Machine-learning estimates, not calculations

## Ag3Sn(100) [Pmmn] with a TiSi2(111) [Fddd] overlayer
surrogate r2SCAN+rVV10 results
work of separation: 1.48 J m-2